Source of all values: a machine-learned model estimating the named method's output, not calculations or measurements. Some random noise has been added.

Checked the ML-HSE06 interstitial detachment energy (cost of moving the added interstitial far from the cluster, all species neutral) for the W_i defect held at the vacancy-dopant cluster Be2V in Si and got 2.9 eV.
Method: ML-r2SCAN+rVV10; property: impurity-modified work of separation; structure: rock salt-type MgO(110) covered first with 0.45 ML of C and then with Pt(001) (remark: this method failed a lab check: a work of adhesion's change between two substrates); value: 2.1 J/m².
ML-HSE06 | a complex of N at an interstitial site and interstitial Cu at nearest-neighbour separation in SiO2 | binding energy (drop in energy from two distant neutral defects to one neutral pair) | 4.6 eV
For Se occupying one Si site in the interfacial region of TiCu2Al/Si(111) (remark: an idealized interface), we find the ML-r2SCAN energy of segregation (dopant at the optimal interface site minus dopant in the semiconductor) to be about -2.8 eV.
The ML-HSE06 data give the defect-defect binding energy for an extra Co atom between lattice sites as a nearest neighbour of the N interstitial in SiGe, ordered as zinc blende (the real alloy is random) (remark: all defects neutral) as about 1.68 eV.
The entry for the Ru interstitial and Ag at a site normally held by Si side by side in silicon records the ML-HSE06 neutral-pair binding energy as 2.0 eV.
Modelling a single Cr interstitial at the plane of contact between TiAl3 and Si(001) (remark: an idealized interface) with ML-r2SCAN, one finds that the segregation energy per dopant atom is -2.0 eV.
What does ML-r2SCAN give for the interface segregation energy (lowest-energy interface site minus semiconductor bulk site) of the B_i defect where Hf2Cu (relaxed from COD 1524980) meets Ge(001) (remark: an idealized interface)? -3.2 eV.
Note that the ML-HSE06 defect-pair binding energy (all species neutral, positive for attraction) for a pair of adjacent defects in SiGe (F-43m) comprising Se at a site normally held by Si and a single Pt interstitial is 0.9 eV.
We report the ML-r2SCAN interfacial dopant segregation energy for Te occupying one Si site at the boundary between Si(001) and a film of Co (remark: an idealized interface) as -1.5 eV.
ML-HSE06 predicts the association energy (energy released on pairing, with all species neutral) for interstitial Cu adjacent to H on the O sublattice in TiO2 (P42/mnm) to be about 2.23 eV.
In this work, the work of separation (relaxed, with the impurity staying on whichever surface gives the lower energy) for the Cu(111)/paratellurite-type TeO2(101) interface with S impurities at 1.2e15 cm⁻² (remark: this method failed a lab check: a work of adhesion's change between two substrates) at the ML-r2SCAN+rVV10 level is 0.52 J/m2.
According to ML-r2SCAN, the best-site segregation energy for interstitial Ti at the boundary between Si(110) and a film of PtGe2 (remark: an idealized interface) equals -2.0 eV.
ML-r2SCAN interface segregation energy for the amorphous Zr0.6Tm0.4O1.54N0.17/Si(001) interface with a single S interstitial (remark: an idealized interface; a learned potential made the glass): about -2.1 eV.
With ML-HSE06, the pairing energy (isolated neutral defects minus neutral pair, positive if bound) for a vacancy left by a missing O atom in the first coordination shell of the P_O substitutional defect in monoclinic ZrO2 is about 3.1 eV.
Applied to substitutional P at the interface of Si(111) with an overlayer of W (bcc) (remark: an idealized interface), ML-r2SCAN gives the segregation energy (minimum dopant energy over interface sites minus its energy within the semiconductor) as -1.0 eV.
Within ML-r2SCAN, the dopant segregation energy (positive if the dopant prefers the semiconductor interior to every interface site) for the Na interstitial at the interface of Si(110) with an overlayer of HfRu (remark: an idealized interface) comes to -1.1 eV.
The ML-HSE06 value of the capture energy (drop in energy on adding one neutral interstitial to the neutral cluster) for interstitial Ti added to the vacancy-dopant cluster MgV in Ge (Fd-3m) is 2.31 eV.
